{"formula": "Zr5As3Ru", "sg": "C2/m", "xc": "ML-r2SCAN meta-GGA", "formation energy [eV per atom]": -1.0}
{"formula": "CaCdO2(010) surface", "sg": "Pmc2_1, orthorhombic", "xc": "ML-r2SCAN meta-GGA", "surface energy [J/m²]": 0.9}
{"formula": "ordered Cs0.5Li0.5C", "sg": "Pnma, orthorhombic", "xc": "ML-r2SCAN meta-GGA", "formation energy [eV per atom]": 0.1}
{"formula": "1L BiOBr in contact with Y(0001)", "xc": "ML-r2SCAN+rVV10 with HSE06 band edges", "remark": "this method failed a lab check", "electron barrier [eV]": -0.7}